Rough figures, taken from calculations and perturbed at random.

For a system consisting of an Y_{Al}-Hf_{Al} pair in α-Al2O3 (R-3c), the approximate HSE transition level ε(+/0) measured from the VBM is 6.38 eV.
The value we adopt for the approximate r²SCAN upper bound on the 3D migration barrier of Mn_{i} migration in rhombohedral YOF (R-3m, q=+3, unpaired electrons: 4) (remark: r2SCAN's barrier changed by +0.32 eV from the smaller supercell to the larger, so it may not be converged in the cell's size; In r2SCAN a form with the displaced host atom further from the guest, or the host further rearranged, lies up to 0.4 eV below the lowest compact form; In r2SCAN the search met a form with two or more host atoms on other elements' sites, 2.9 eV under the path's top; The r2SCAN search in 96 sites also met a path whose top is at only about 2.0 eV; The lowest form's or the saddle's largest moves, in the smaller cell and then in HSE06, add up to over 0.8 Å, so HSE06's value is less sure) is about 3.94 eV.
According to approximate r²SCAN+rVV10 with HSE06 band edges, the n-type barrier height for single-layer h-BN supported on W(111) equals about 2.80 eV.
For the Eb for Zn_{Al}^{0} + Zn_{Al}^{+} → (Zn_{Al}-Zn_{Al})^{+} (positive means attraction) of Zn on Al's site next to Zn on Al's site in alpha-Al2O3 (R-3c), approximate HSE yields about -0.26 eV.
The predicted migration barrier Em in the [0 0 1] direction for Ni_{i} migration in polar orthorhombic HfO2 (Pca2_1, q=+2, unpaired electrons: 2), using approximate HSE, is 2.08 eV.
Question: For Al on Hf's site next to a vacancy of O in HfZrO4 (Pc, an ordered alloy), what is the transition level ε(2+/+) measured from the VBM in approximate r²SCAN? Answer: about 0.29 eV.
Approximate HSE predicts the partition energy ΔE_part (Si0.5Ge0.5 − Si) for P in place of Ge or Si at the interface of Si0.5Ge0.5 on Si(111) (1.95×10¹⁴ per cm²) (remark: the alloy is an ordered stand-in) to be about 0.19 eV.
Density functional theory with approximate HSE puts the transition level ε(6+/5+) measured from the VBM for a N_{O}-F_{O} pair in polar orthorhombic HfO2 (Pca2_1) (remark: the host may rearrange around F_O–N_O(+6); F_O–N_O(+6) may not be converged; F_O–N_O(+5) may not be converged) at about 1.51 eV.
Density functional theory with approximate HSE puts the metastable transition level ε(+/0) measured down from the CBM for C_{La} in hexagonal La2O3 (P-3m1) (remark: C_La can rearrange into a lower defect) at 0.43 eV.
Our approximate HSE estimate of the transition level ε(−/2−) measured from the VBM for Nb on Zr's site next to interstitial O in monoclinic ZrO2 (P21/c) is about 4.45 eV.
